# Neural-network predictions for real and hypothetical materials (not calculations)

## junction between BaHf0.75Sn0.25O3 and Y0.5Bi0.5ScO3 on KNbO3(001)
an ML model of a dielectric-dependent hybrid+SOC results
remark: this method failed a lab check
conduction band offset of Y0.5Bi0.5ScO3 with respect to BaHf0.75Sn0.25O3: -0.6 eV

## NaSbO3/Ba0.5Pb0.5HfO3 on GdScO3(001)
an ML model of a dielectric-dependent hybrid+SOC results
remark: this method failed a lab check
conduction band offset of Ba0.5Pb0.5HfO3 with respect to NaSbO3: 2.2 eV

## junction between NaNbO3 and Ba0.5Ca0.5Sn0.75Ti0.25O3 on BaTiO3(001)
an ML model of a dielectric-dependent hybrid+SOC results
remark: this method failed a lab check
conduction band offset of Ba0.5Ca0.5Sn0.75Ti0.25O3 with respect to NaNbO3: 1.3 eV

## KTaO3/Sr0.5Pb0.5Hf0.75Sn0.25O3 on Ba0.5Ca0.5Hf0.25Sn0.75O3(001)
an ML model of a dielectric-dependent hybrid+SOC results
remark: this method failed a lab check
conduction band offset of Sr0.5Pb0.5Hf0.75Sn0.25O3 with respect to KTaO3: 1.4 eV